Machine-learning estimates for known or invented materials

Formula; Method; Remark; Formation energy [eV/atom]
Si-Zr-O-N glass (cation ratio Si:Zr = 92:8, N/(N+O) = 0.09); ML-r2SCAN+rVV10; a learned potential made the glass; -2.8
glassy Ca–Ti–W–B (73 at.% Ca, 15 at.% Ti, 5 at.% W and 7 at.% B); ML-r2SCAN meta-GGA; a learned potential made the glass; 0.2
Zn0.63Te0.37Ox glass; ML-r2SCAN+rVV10; a learned potential made the glass; -1.4
amorphous Zr46Co42Hf12 oxide; ML-r2SCAN+rVV10; a learned potential made the glass; -3.0
SnMgOx glass (Sn:Mg = 98:2); ML-r2SCAN+rVV10; a learned potential made the glass; -1.7
glassy W–Y–Ni (78 at.% W, 14 at.% Y and 8 at.% Ni); ML-r2SCAN meta-GGA; a learned potential made the glass; 0.4
Te0.58Lu0.42Ox glass; ML-r2SCAN+rVV10; a learned potential made the glass; -2.1
Al0.5Ca0.26B0.14Si0.1Ox glass; ML-r2SCAN+rVV10; a learned potential made the glass; -3.2
amorphous As26Se49S25; ML-r2SCAN+rVV10; a learned potential made the glass; 0.0
silicon-carbon-nitrogen glass (37 at.% Si, 38 at.% C and 25 at.% N, mass density 2.031 g cm⁻³); ML-r2SCAN+rVV10; a learned potential made the glass; 0.0
amorphous Hf75Co12Lu9Al4 oxide; ML-r2SCAN+rVV10; a learned potential made the glass; -3.6
As–Te–Se glass (19 at.% As, 46 at.% Te and 35 at.% Se); ML-r2SCAN+rVV10; a learned potential made the glass; 0.1
Hf-Lu-O-N glass (cation ratio Hf:Lu = 93:7, N/(N+O) = 0.41); ML-r2SCAN+rVV10; a learned potential made the glass; -2.9
Se–S glass (55 at.% Se and 45 at.% S); ML-r2SCAN+rVV10; a learned potential made the glass; 0.1
amorphous Hf44Ta28Lu28 oxide; ML-r2SCAN+rVV10; a learned potential made the glass; -3.6
glassy Zr–Al–Cu (67 at.% Zr, 18 at.% Al and 15 at.% Cu); ML-r2SCAN meta-GGA; a learned potential made the glass; -0.1